According to ML-r2SCAN meta-GGA, a largely disordered CoTa/amorphous Al2O3 gate stack, with 4.5 interfacial O atoms per nm² (remark: a learned potential made the glass; this method failed a lab check) has an effective work function of 4.24 eV.
According to ML-r2SCAN meta-GGA, a Cu3Ru/amorphous ZrO2 gate stack (remark: a learned potential made the glass; this method failed a lab check) has an effective work function of 4.12 eV.